ML estimates for known or invented materials (not first-principles results)

amorphous SiSrBaON (22.6 at.% Si, 13.1 at.% Sr, 9.5 at.% Ba, 28.5 at.% O and 26.3 at.% N) was studied in ML-r2SCAN+rVV10 (remark: a learned potential made the glass), where its mass density (ρ) equals 4.13 g/cm^3.
Within ML-HSE06 hybrid DFT, K3MgNpAg4O8 (space group R-3m, rhombohedral) is found to have a predicted E_g of 2.07 eV.
Within ML-HSE06 hybrid DFT, the (10-1) surface of HfMg11Zn5P4N8 (space group P-1) (from the bulk band edges) is found to have an ionization potential (IP) of 3.93 eV.
KBaGaC6(10-12) (space group P-3m1, trigonal) was studied in ML-r2SCAN+rVV10, where its workfunction equals 2.69 eV.
Nb3In on amorphous ZrO2 was studied in ML-r2SCAN meta-GGA (remark: a learned potential made the glass; this method failed a lab check), where its effective work function equals 3.98 eV.
Within ML-r2SCAN meta-GGA, a Cr3Pt gate electrode on amorphous Al2O3 (remark: a learned potential made the glass) is found to have an unrelaxed interfacial separation energy per unit area of 2.06 J/m2.
Within ML-r2SCAN with HSE06 band edges, Pr on Li's site in LiSi2N3 (space group Cmc21) (remark: further charges may be stable; 4f levels left out) is found to have a (0/1-) level relative to the valence band maximum of 5.42 eV.
Within ML-r2SCAN meta-GGA, KInSi2O6 (space group C2/c, monoclinic) is found to have a CBM effective mass of 0.46 m₀.
the interface between Ir (111) and MgF2 (100) was studied in ML-r2SCAN+rVV10 with HSE06 band edges, where its Schottky barrier to the conduction band equals 3.50 eV.
amorphous magnesium silicon aluminum oxide (Mg0.51Si0.31Al0.18O1.4) was studied in ML-r2SCAN+rVV10 (remark: a learned potential made the glass), where its mass density (ρ) equals 2.88 g/cm^3.
ScHf6In5 (space group Cmmm, orthorhombic) was studied in ML-r2SCAN meta-GGA, where its predicted E_g equals 0.00 eV.
YScMg(112) (space group I4mm, tetragonal) was studied in ML-r2SCAN meta-GGA, where its surface energy γ equals 1.05 J/m2.
PdCoPO4(010) (space group Pc, monoclinic) (from the bulk band edges) was studied in ML-r2SCAN+U, where its ionization potential (IP) equals 6.50 eV.
Si/La site exchange in LaPd3Si (space group Imma, orthorhombic) (charge: 0) was studied in ML-r2SCAN meta-GGA, where its formation energy of a close antisite pair equals 3.84 eV.
Ba4As5Os2Se2 (space group C2/m, monoclinic) was studied in ML-HSE06 hybrid DFT, where its predicted E_g equals 0.00 eV.
Within ML-r2SCAN meta-GGA, a PtTe2 contact to SiGe (110) is found to have an interfacial energy of 0.52 J/m2.
CsMnS2 (space group C2/m) was studied in ML-r2SCAN+rVV10, where its valence-band hole effective mass equals 2.71 m₀.
Within ML-r2SCAN with HSE06 band edges, a lutetium-on-sulfur antisite (Lu(S)) in LuS2 (space group C2/m, monoclinic) (remark: further charges may be stable) is found to have a (0/1-) level relative to the valence band maximum of 2.23 eV.
A thallium-site vacancy (V(Tl)) in KTl2TaSe4 (space group I-42m, tetragonal) (at the chemical potential limit most favorable to the defect) was studied in ML-r2SCAN+rVV10 with HSE06 band edges (remark: further charges may be stable), where its formation energy ΔE_f with the Fermi level at the center of the bandgap equals -0.15 eV.
Al on Sc's site in Y3ScO6 (space group Ia-3) was studied in an ML model of the study of a defect (r2SCAN, against HSE06's band edges) (remark: further charges may be stable), where its E_f(defect) at E_F = (E_V + E_C)/2 for the most favorable chemical potentials equals 1.12 eV.
Within ML-r2SCAN+rVV10, GaIrSe3 (space group C2/m, monoclinic) (for T = 300 K) is found to have a κ_lat without phonon-isotope scattering of 15.8 W/(m·K).
Yttrium-site zirconium (Zr(Y)) in AgY2InTe5 (space group Pccn, orthorhombic) (at the chemical potential limit most favorable to the defect) was studied in ML-r2SCAN with HSE06 band edges (remark: further charges may be stable), where its formation energy ΔE_f with the Fermi level at the center of the bandgap equals 0.73 eV.
Within ML-r2SCAN with HSE06 band edges, zinc-site lithium (Li(Zn)) in zinc metastannate (space group R-3, rhombohedral) (at the chemical potential limit most favorable to the defect) (remark: further charges may be stable) is found to have a formation energy ΔE_f with the Fermi level at the center of the bandgap of 1.28 eV.
Within ML-r2SCAN meta-GGA, amorphous Si94Ca6 oxynitride with 38% N (remark: a learned potential made the glass) is found to have an ε(0) of 6.14.